{"compound": "La4Ac2Cs6Ge3Se6", "space_group": "R-3m, #166", "method": "ML-optB86b-vdW", "predicted energy gap [eV]": 0.00}
{"compound": "Y2GaN3", "space_group": "P3m1", "method": "ML-r2SCAN", "predicted energy gap [eV]": 0.96}
{"compound": "C4H8Cl2GaO2", "space_group": "P-1", "method": "ML-r2SCAN+rVV10", "predicted energy gap [eV]": 5.43}
{"compound": "Ga10H5C13O2F", "space_group": "P1, #1", "method": "ML-r2SCAN+rVV10", "predicted energy gap [eV]": 1.62}
{"compound": "Tl3AgU2S6", "space_group": "C2/m", "method": "ML-r2SCAN+rVV10", "predicted energy gap [eV]": 0.44}
{"compound": "AuAg4F", "space_group": "P4/mmm, #123", "method": "ML-r2SCAN", "predicted energy gap [eV]": 0.00}
{"compound": "SnCdAsP", "space_group": "R3m, #160", "method": "ML-r2SCAN+rVV10", "predicted energy gap [eV]": 0.00}
{"compound": "Ti3Rh4AlH", "space_group": "I-4m2", "method": "ML-r2SCAN", "predicted energy gap [eV]": 0.00}
{"compound": "Zr3Sc8Zn3In6Ga4", "space_group": "I4/mmm", "method": "ML-r2SCAN", "predicted energy gap [eV]": 0.00}
{"compound": "RhRu3Y4", "space_group": "P-1, #2", "method": "ML-r2SCAN", "predicted energy gap [eV]": 0.00}
{"compound": "AuRh2Nd3", "space_group": "P4/mmm, #123", "method": "ML-r2SCAN", "remark": "4f levels left out", "predicted energy gap [eV]": 0.00}
{"compound": "OsTc7Hf24S64", "space_group": "Cm, #8", "method": "ML-r2SCAN", "predicted energy gap [eV]": 0.51}
{"compound": "Zn2Ag2Al7", "space_group": "Imm2, #44", "method": "ML-r2SCAN", "predicted energy gap [eV]": 0.00}
{"compound": "IrYAsO", "space_group": "P4/nmm, #129", "method": "ML-r2SCAN", "predicted energy gap [eV]": 0.00}
{"compound": "Nd3Ba2Te6", "space_group": "C2/m, #12", "method": "ML-r2SCAN+rVV10", "remark": "4f levels left out", "predicted energy gap [eV]": 0.00}
{"compound": "RhHCl4", "space_group": "P21/m, #11", "method": "ML-r2SCAN+U+rVV10", "predicted energy gap [eV]": 1.72}
{"compound": "IrGaS3", "space_group": "P-3m1, #164", "method": "ML-TASK", "predicted energy gap [eV]": 1.29}
{"compound": "CeLa2Cs3S6", "space_group": "C2/m, #12", "method": "ML-r2SCAN+rVV10", "predicted energy gap [eV]": 0.76}
{"compound": "ZrScGe2", "space_group": "P4/mmm, #123", "method": "ML-r2SCAN", "predicted energy gap [eV]": 0.00}
{"compound": "Ni4ZnSr4", "space_group": "P1, #1", "method": "ML-r2SCAN+rVV10", "predicted energy gap [eV]": 0.00}
{"compound": "CuYGe2TeS4", "space_group": "Pmmn, #59", "method": "ML-r2SCAN+rVV10", "predicted energy gap [eV]": 0.56}
{"compound": "ordered Cs1.5Rb0.5H", "space_group": "R-3m, #166", "method": "ML-r2SCAN+rVV10", "predicted energy gap [eV]": 0.00}
{"compound": "ScMgCuZn", "space_group": "F-43m", "method": "ML-r2SCAN", "predicted energy gap [eV]": 0.00}
{"compound": "TaPt2Se2S4", "space_group": "P3m1", "method": "ML-r2SCAN+rVV10", "predicted energy gap [eV]": 0.00}